Machine-learning estimates, not calculations

surrogate r2SCAN+rVV10 gives P6222 NbGe2(10-11) on P6422 TaSi2(10-11) an interface separation energy of 3.7 J m⁻².
surrogate r2SCAN+rVV10 predicts that P63/mmc Ru(10-10) on R-3c Ni3C(10-14) has an interface separation energy of 4.5 J m⁻².
surrogate r2SCAN+rVV10 predicts that hexagonal NiSb(10$\bar{1}$1) deposited on PbFCl-type LaSF(001) (remark: this method failed a lab check: work of separation) has an interface separation energy of 1.2 J m⁻².
surrogate r2SCAN+rVV10 gives CrB-type TaB(010) deposited on orthorhombic PdGe(111) an interface separation energy of 3.9 J m⁻².